Surrogate-model predictions

{"formula": "Nb₃Al₂C (100) [P4₁32]/LiTl (100) [Pm-3m] interface", "xc": "ML-r2SCAN+rVV10", "interface separation energy [J/m²]": 2.14}
{"formula": "RbHoS₂ (0001) [R-3m]/tantalum(V) nitride (001) [Cmcm] interface", "xc": "ML-r2SCAN+rVV10", "interface separation energy [J/m²]": 0.45}
{"formula": "Zr₅Al₃C (10-11) [P6₃/mcm]/SrIn₂P₂ (10-10) [P6₃/mmc] interface", "xc": "ML-r2SCAN+rVV10", "remark": "this method failed a lab check: work of separation", "interface separation energy [J/m²]": 1.58}
{"formula": "CaPdF₆ (01-12) [R-3]/lithium fluoride (100) [Fm-3m] interface", "xc": "ML-r2SCAN+rVV10", "interface separation energy [J/m²]": 0.2}
{"formula": "P-6m2 MoP(0001) on P-3m1 CaMg2N2(0001)", "xc": "ML-r2SCAN+rVV10", "remark": "this method failed a lab check: work of separation", "interface separation energy [J/m²]": 1.41}
{"formula": "gadolinium scandate (100) [Pnma]/SrZnF₄ (112) [I4₁/a] interface", "xc": "ML-r2SCAN+rVV10", "interface separation energy [J/m²]": 1.63}
{"formula": "Nb₂AlC (0001) [P6₃/mmc]/magnesium fluoride (101) [P4₂/mnm] interface", "xc": "ML-r2SCAN+rVV10", "remark": "this method failed a lab check: work of separation", "interface separation energy [J/m²]": 1.22}
{"formula": "wurtzite-structured zinc oxide (10−10)–strontium (111) interface", "xc": "ML-r2SCAN+rVV10", "remark": "this method failed a lab check: a work of adhesion's change between two substrates", "work of interfacial separation per unit area [J/m²]": 1.54}
{"formula": "iridium (100) [Fm-3m]/PdGa (110) [P2₁3] interface", "xc": "ML-r2SCAN+rVV10", "interface separation energy [J/m²]": 4.48}
{"formula": "P-62m Pd2Si(0001) on Fm-3m DyH2(111)", "xc": "ML-r2SCAN+rVV10", "interface separation energy [J/m²]": 2.77}
{"formula": "Co₂FeAl (111) [Fm-3m]/zirconium pentatelluride (010) [Cmcm] interface", "xc": "ML-r2SCAN+rVV10", "interface separation energy [J/m²]": 1.79}
{"formula": "Fm-3m HfB12(111) on R-3m TlSbTe2(01-12)", "xc": "ML-r2SCAN+rVV10", "remark": "this method failed a lab check: work of separation", "interface separation energy [J/m²]": 1.03}
{"formula": "SrTiN₂ (001) [P4/nmm]/tungsten trioxide (001) [P4/nmm] interface", "xc": "ML-r2SCAN+rVV10", "interface separation energy [J/m²]": 0.95}
{"formula": "Pm-3m NbRh3(111) on Pnma GdGaO3(110)", "xc": "ML-r2SCAN+rVV10", "remark": "this method failed a lab check: work of separation", "interface separation energy [J/m²]": 2.33}
{"formula": "CoGa (110) [Pm-3m]/Mo₃Al₂C (110) [P4₁32] interface", "xc": "ML-r2SCAN+rVV10", "interface separation energy [J/m²]": 3.49}
{"formula": "TiRu (110) [Pm-3m]/zinc oxide (0001)A [P6₃mc] interface", "xc": "ML-r2SCAN+rVV10", "remark": "this method failed a lab check: work of separation", "interface separation energy [J/m²]": 3.12}
{"formula": "Fd-3m Y2Ti2O7(100) on P4/mmm K2PdCl4(001)", "xc": "ML-r2SCAN+rVV10", "interface separation energy [J/m²]": 0.74}
{"formula": "barium triselenide (100) [P-42₁m]/RbSmSe₂ (0001) [R-3m] interface", "xc": "ML-r2SCAN+rVV10", "interface separation energy [J/m²]": 0.51}
{"formula": "LaNi₂ (100) [Fd-3m]/molybdenum disulfide (0001) [R3m] interface", "xc": "ML-r2SCAN+rVV10", "remark": "this method failed a lab check: work of separation", "interface separation energy [J/m²]": 1.37}
{"formula": "Pmmn Cu3Ge(100) on Pm-3m PrHg(110)", "xc": "ML-r2SCAN+rVV10", "interface separation energy [J/m²]": 2.21}
{"formula": "LaCd (110) [Pm-3m]/nickel monoboride (111) [Cmcm] interface", "xc": "ML-r2SCAN+rVV10", "interface separation energy [J/m²]": 2.67}
{"formula": "Pnma ZrGe(001) on Im-3m Cr(110)", "xc": "ML-r2SCAN+rVV10", "interface separation energy [J/m²]": 2.9}
{"formula": "Cr₅B₃ (112) [I4/mcm]/SrZn₂P₂ (10-11) [P-3m1] interface", "xc": "ML-r2SCAN+rVV10", "remark": "this method failed a lab check: work of separation", "interface separation energy [J/m²]": 2.22}
{"formula": "YNi₂ (111) [Fd-3m]/sodium arsenide (10-10) [P6₃/mmc] interface", "xc": "ML-r2SCAN+rVV10", "remark": "this method failed a lab check: work of separation", "interface separation energy [J/m²]": 1.5}
{"formula": "Ti₅Si₄ (101) [P4₁2₁2]/tantalum dioxide (110) [P4₂/mnm] interface", "xc": "ML-r2SCAN+rVV10", "interface separation energy [J/m²]": 2.43}
{"formula": "Sb₂Te (0001) [P-3m1]/molybdenum phosphide (0001) [P-6m2] interface", "xc": "ML-r2SCAN+rVV10", "interface separation energy [J/m²]": 2.2}
{"formula": "MgCu₂ (100) [Fd-3m]/RbLuO₂ (10-14) [R-3m] interface", "xc": "ML-r2SCAN+rVV10", "remark": "this method failed a lab check: work of separation", "interface separation energy [J/m²]": 0.77}
{"formula": "potassium (100) [Im-3m]/yttrium diboride (11-20) [P6/mmm] interface", "xc": "ML-r2SCAN+rVV10", "interface separation energy [J/m²]": 0.77}
{"formula": "LaPt₂ (100) [Fd-3m]/osmium (10-10) [P6₃/mmc] interface", "xc": "ML-r2SCAN+rVV10", "interface separation energy [J/m²]": 3.77}
{"formula": "zirconium monogermanide (001) [Pnma]/scandium vanadate (100) [I4₁/amd] interface", "xc": "ML-r2SCAN+rVV10", "remark": "this method failed a lab check: work of separation", "interface separation energy [J/m²]": 0.89}
{"formula": "P4/nmm LaOCl(001) on P4/nmm SrHBr(001)", "xc": "ML-r2SCAN+rVV10", "interface separation energy [J/m²]": 0.62}
{"formula": "tungsten mononitride (0001) [P-6m2]/yttrium disilicide (10-11) [P6/mmm] interface", "xc": "ML-r2SCAN+rVV10", "interface separation energy [J/m²]": 4.04}